ML estimates (not calculations)

With ML-r2SCAN, we obtain for Ti2Tl3Ir4Pd4Pt3 (space group Amm2) a density of states at the Fermi level of 0.565 per eV per atom. With ML-r2SCAN, we obtain for ZrIr4Al3 (space group R-3m) a density of states at the Fermi level of 0.306 per eV per atom. With ML-r2SCAN, we obtain for La2Rh4Bi3 (space group Cmce) a density of states at the Fermi level of 0.609 per eV per atom. With ML-r2SCAN, we obtain for La2Ag4Ga3Al (space group P-4m2) a density of states at the Fermi level of 0.576 per eV per atom. Calculations on La8AuBa2 (space group C2/m) with ML-r2SCAN yield a density of states at the Fermi level of 1.11 per eV per atom. With ML-r2SCAN, we obtain for CuYCo (space group P2_1/m) a density of states at the Fermi level of 0.549 per eV per atom. Calculations on Sr3LaY2Hf6Al3Rh6 (space group P-1) with ML-r2SCAN yield a density of states at the Fermi level of 0.73 per eV per atom. With ML-r2SCAN, we obtain for Sc8Ag3PtAu2 (space group R-3m) a density of states at the Fermi level of 0.75 per eV per atom. Calculations on HfPtSi2 (space group Cmcm) with ML-r2SCAN yield a density of states at the Fermi level of 0.191 per eV per atom. With ML-r2SCAN, we obtain for SrCuGa2 (space group R-3m) a density of states at the Fermi level of 0.416 per eV per atom. With ML-r2SCAN+rVV10, we obtain for La8CrFeCuTe10 (space group R3m) a density of states at the Fermi level of 0.302 per eV per atom. With ML-r2SCAN, we obtain for CaY4Co (space group P2_1/m) a density of states at the Fermi level of 0.86 per eV per atom.